BaSi(BrO₄)₂ (#167); ML-r2SCAN meta-GGA; effective mass of a hole (m*h) 4.3 mₑ